Formula	Symmetry	System	Functional	Result
hexagonal Sc2Pd3S6	P63/mmc	-	ML-r²SCAN+rVV10	κL (avg., isotopically pure, 300 K, r2SCAN-BTE) 2.60 W m⁻¹ K⁻¹
HgZn2Te2Se	Cmc21	at 300 K	ML-r²SCAN+rVV10	κ_lat without phonon-isotope scattering 1.51 W m⁻¹ K⁻¹
Ti6S11(SH)2	C2/m	at 300 K	ML-r2SCAN	κ_lat without phonon-isotope scattering 3.5 W m⁻¹ K⁻¹
orthorhombic HfBaTeSe2	Pnma	temperature: 300	ML-r²SCAN+rVV10	κL (avg., isotopically pure, 300 K, r2SCAN-BTE) 1.31 W m⁻¹ K⁻¹
tetragonal Sn3CdBeSe8	I-42d	300 K	ML-r2SCAN	κ_lat without phonon-isotope scattering 2.05 W m⁻¹ K⁻¹
LiMgAsO4	Pnma	-	ML-r2SCAN	κL (avg., isotopically pure, 300 K, r2SCAN-BTE) 3.9 W m⁻¹ K⁻¹
tetragonal Mg4KSb3	P4/mmm	300 K	ML-r2SCAN	κ_lat without phonon-isotope scattering 1.83 W m⁻¹ K⁻¹
Mg2CuNiGe4Se12	R3	at 300 K	ML-r²SCAN+U	κ_lat without phonon-isotope scattering 1.81 W m⁻¹ K⁻¹